Neural-network predictions for known or invented materials

cubic Cd$_{6}$SiSe$_{8}$(110) (F-43m); ML-r2SCAN+rVV10; E$_{vac}$ − E$_{VBM}$ 5.8 eV
ThLa4O8 (C2/m), (20-1) surface; ML-r²SCAN; E$_{vac}$ − E$_{VBM}$ 5.5 eV
ZnIn4Sb4S (Cm), (010) surface; ML-r2SCAN+rVV10; E$_{vac}$ − E$_{VBM}$ 4.9 eV
CaB12C2 (Imma), (110) surface; ML-r²SCAN; E$_{vac}$ − E$_{VBM}$ 4.3 eV
rhombohedral Zr$_{3}$N$_{4}$ (trizirconium tetranitride) (R3m), (11-20) surface; ML-r2SCAN+rVV10; E$_{vac}$ − E$_{VBM}$ 4.2 eV
orthorhombic In$_{2}$Be$_{4}$As$_{3}$I$_{5}$(001) (Pmm2); ML-r2SCAN+rVV10; E$_{vac}$ − E$_{VBM}$ 5.3 eV
cubic ZnSi$_{64}$(111) (P-43m); ML-r²SCAN; E$_{vac}$ − E$_{VBM}$ 5.0 eV
BaFe2GeSe6 (P4/ncc), (100) surface; ML-r²SCAN; E$_{vac}$ − E$_{VBM}$ 5.7 eV
orthorhombic HgBa$_{2}$S$_{5}$(201) (Pnma); ML-r2SCAN+rVV10; E$_{vac}$ − E$_{VBM}$ 4.6 eV
orthorhombic Lu$_{4}$As$_{2}$O$_{9}$(010) (Pbam); ML-r²SCAN; E$_{vac}$ − E$_{VBM}$ 5.8 eV
orthorhombic Ca$_{2}$FeO$_{5}$B(201) (Pbam); ML-r2SCAN+U; E$_{vac}$ − E$_{VBM}$ 4.5 eV
CaHo2S4 (Pnma), (101) surface; ML-r2SCAN+rVV10 (remark: 4f levels left out); E$_{vac}$ − E$_{VBM}$ 5.9 eV
triclinic MnHfSr$_{2}$S$_{2}$O$_{11}$(110) (P-1); ML-r2SCAN+U; E$_{vac}$ − E$_{VBM}$ 5.8 eV
AgAlCl4 (Cmmm), (021) surface; ML-r²SCAN; E$_{vac}$ − E$_{VBM}$ 6.9 eV
Cu2InBTe4 (I-42m), (101) surface; ML-r2SCAN+rVV10; E$_{vac}$ − E$_{VBM}$ 4.9 eV
orthorhombic InLi$_{2}$CsS$_{3}$(101) (Pnma); ML-r2SCAN+rVV10; E$_{vac}$ − E$_{VBM}$ 4.4 eV
monoclinic Mn$_{2}$Mg$_{3}$Ca$_{3}$O$_{8}$(001) (C2/m); ML-r2SCAN+rVV10; E$_{vac}$ − E$_{VBM}$ 3.2 eV
Mg3TaAs3O (Pnma), (010) surface; ML-r2SCAN+rVV10; E$_{vac}$ − E$_{VBM}$ 4.7 eV
monoclinic Ti$_{3}$SiO$_{8}$(210) (P2/m); ML-r²SCAN; E$_{vac}$ − E$_{VBM}$ 7.7 eV
orthorhombic VLaS$_{3}$(011) (Pnma); ML-r2SCAN+rVV10; E$_{vac}$ − E$_{VBM}$ 5.1 eV
cubic Cu$_{3}$TlO$_{2}$(331) (F-43m); ML-r2SCAN+U+rVV10; E$_{vac}$ − E$_{VBM}$ 4.9 eV
rhombohedral YScO$_{3}$ (yttrium orthoscandate) (R-3), (01-12) surface; ML-r²SCAN; E$_{vac}$ − E$_{VBM}$ 5.1 eV
monoclinic Ta$_{2}$Ca$_{3}$O$_{8}$(010) (C2/c); ML-r2SCAN+rVV10; E$_{vac}$ − E$_{VBM}$ 6.1 eV
SrCu2SiS4 (I222), (010) surface; ML-r²SCAN; E$_{vac}$ − E$_{VBM}$ 5.3 eV
rhombohedral Pt$_{2}$AgS$_{3}$(01-15) (R-3m); ML-r2SCAN+D4; E$_{vac}$ − E$_{VBM}$ 5.5 eV
rhombohedral Sn$_{3}$PbO$_{4}$(10-14) (R3); ML-r2SCAN+rVV10; E$_{vac}$ − E$_{VBM}$ 5.0 eV
monoclinic H$_{2}$CrO$_{4}$(100) (P2$_{1}$/c); ML-r2SCAN+rVV10; E$_{vac}$ − E$_{VBM}$ 8.4 eV
NaMgO2 (C2/m), (10-1) surface; ML-r2SCAN+U+rVV10; E$_{vac}$ − E$_{VBM}$ 4.7 eV
monoclinic GaCuTeSe(010) (Cc); ML-r2SCAN+rVV10; E$_{vac}$ − E$_{VBM}$ 5.1 eV
cubic GeO (germanium(II) oxide) (P2$_{1}$3), (100) surface; ML-r²SCAN; E$_{vac}$ − E$_{VBM}$ 5.4 eV
BaSrNb2V2IrO15 (P-1), (-112) surface; ML-r²SCAN; E$_{vac}$ − E$_{VBM}$ 6.7 eV
Ba24HgZr5O36 (P-1), (01-1) surface; ML-r²SCAN; E$_{vac}$ − E$_{VBM}$ 3.4 eV